Estimates for ideal, clean interfaces

Pm-3m Ba3SnO(100) on Fm-3m InTe(111) by ML-estimated r2SCAN+rVV10 → interfacial work of separation 1.6 J/m^2
Ti3AlC2(0001) [P6_3/mmc] deposited on W(100) [Im-3m] by ML-estimated r2SCAN+rVV10 → interfacial work of separation 4.5 J/m^2
Ta2Se(001) [P4/nmm] deposited on LuTaO4(11-1) [P2/c] by ML-estimated r2SCAN+rVV10 (remark: this method failed a lab check: work of separation) → interfacial work of separation 0.4 J/m^2
GaP(110) [F-43m] deposited on Cu2ZnGeSe4(001) [I-42m] by ML-estimated r2SCAN+rVV10 → interfacial work of separation 0.6 J/m^2
Ta(100) [Im-3m] deposited on MgTe2(100) [Pa-3] by ML-estimated r2SCAN+rVV10 (remark: this method failed a lab check: work of separation) → interfacial work of separation 2.6 J/m^2
Sc2O3(110) with a Tl(0001) overlayer by ML-estimated r2SCAN+rVV10 (remark: this method failed a lab check: a work of adhesion's change between two substrates) → interfacial work of separation 0.6 J/m^2
Cmcm ScSi(010) on P4/mmm MnGa(001) by ML-estimated r2SCAN+rVV10 → interfacial work of separation 2.6 J/m^2
MoB2(01-12) [R-3m] deposited on YPt3(100) [Pm-3m] by ML-estimated r2SCAN+rVV10 → interfacial work of separation 4.3 J/m^2
ε-TaN-type TaN(10−11) with a La(111) overlayer by ML-estimated r2SCAN+rVV10 (remark: this method has passed no lab check, and failed one on pairs that react) → interfacial work of separation 3 J/m^2
TiN(100) [Fm-3m] deposited on HfW2(100) [Fd-3m] by ML-estimated r2SCAN+rVV10 → interfacial work of separation 2.7 J/m^2
Ta2Se3(10-1) [P2_1/m] deposited on La(0001) [P6_3/mmc] by ML-estimated r2SCAN+rVV10 → interfacial work of separation 1.7 J/m^2
LaMg3(100) [Fm-3m] deposited on HfO2(110) [Fm-3m] by ML-estimated r2SCAN+rVV10 (remark: this method failed a lab check: work of separation) → interfacial work of separation 1.8 J/m^2
Sr2NBr(10-14) [R-3m] deposited on K2Te(110) [Fm-3m] by ML-estimated r2SCAN+rVV10 → interfacial work of separation 0.4 J/m^2
Co(111) [Fm-3m] deposited on Sn(100) [I4_1/amd] by ML-estimated r2SCAN+rVV10 → interfacial work of separation 2.7 J/m^2
HfRu(111) [Pm-3m] deposited on CdF2(111) [Fm-3m] by ML-estimated r2SCAN+rVV10 (remark: this method failed a lab check: work of separation) → interfacial work of separation 1.8 J/m^2
YSi2(001) [I4_1/amd] deposited on Ge(110) [Fd-3m] by ML-estimated r2SCAN+rVV10 (remark: this method failed a lab check: work of separation) → interfacial work of separation 1.4 J/m^2